Estimates, from a fitted model

ML-estimated volume per atom [Å³]
Na2Sr0.02Ca0.98VP2O9 | 11.83
AlCa | 26.8
Mg2YAgS4 (Pmn21) | 21.5
Na2Sb5 | 30.9
MnPBr (P3m1) | 21.5
Cs0.47Rb0.53SnI3 | 43.9
Tb2S5O13 | 14.90
Gd6C5N9Cl11 | 18.97
Cu3GeH6C2O4N (C2/c) | 10.98
Tl2Sn(AsO3)2 | 16.94
CaNaSb | 29.2
CsPdI3 | 40.0
RbAsSe3F6 | 19.58
Sr3PrV2O9 | 15.02
SrSnTeO6 | 14.36
TmAl(BO3)2 | 9.34
C11H2Fe2O9 | 14.52
Dy4In0.98Ir0.02Ni2Ge4 | 19.73
ZnBi2Te4 | 32.0
LiK3Ag2SeO6 (Cc) | 16.69
Li6Si2S7 | 18.79
Ba0.93Sr0.07MnO3 | 13.11
PtAu | 15.83
DyCa4Ag3O12 | 13.21
CdH5C2IO3 | 13.05
Sm4Si2Se3O7 (I41/amd) | 15.91
Ca2HfTiN4 | 13.56
Zn0.2Fe0.8MnO3 | 10.38
CsYPt2Se2O12 | 15.55
Yb2AlAu2 | 22.1
Y2Al3P2 | 20.6
Li3TaS4 | 21.0